Estimates, from a fitted model

For each compound: ML-estimated transverse sound velocity [km/sec]; ML-estimated mean atomic volume [Å³/atom]; ML-estimated polycrystalline bulk modulus [GPa]; ML-estimated Young's modulus [GPa]
SiC1.017B0.009Te0.006 = 7.5 10.42 210 418
Li9La3Nd2Sb8 = 2.48 24.4 46.4 78
tetragonal Cu0.67Ag0.33InTe2 [I-42d, No. 122] = 1.73 30.6 39.4 47.3
Ir9Si4Ta2 = 2.43 14.07 294 273
Fe2MnSn0.45Sb0.55 = 2.50 14.16 103 141
CoFe2C = 3.16 9.67 199 211
B4N = 9.3 7.24 213 488
rhombohedral ordered Sn0.25Ge0.75O [R3m, No. 160] = 2.28 15.88 45.1 67
W2Sn6CrTlO14 = 1.84 17.05 36.1 49.7
Sc2Se2O7 = 2.75 13.76 64 78
Ca0.42Ni4Sn7.4Sb4.6 = 2.36 22.1 84 107
Zn2Ba = 1.36 26.8 30.1 27.8
RbCs2Br3 = 1.40 40.1 15.2 19.7
hexagonal GaMnTi3N [P6_3/mmc, No. 194] = 4.02 13.22 175 238
Na3PrBAs3 = 2.17 24.2 33.2 42.5
PtYP = 2.43 18.64 134 148
Bi11La4S22 = 1.93 25.2 49.5 60
MgP2Cd2 = 2.42 20.9 64 77
Sc2Pd = 2.28 20.3 94 78
Mg2.99La0.01Sb2 = 1.97 26.3 38.3 40.4
CoMoZr = 2.50 16.01 176 157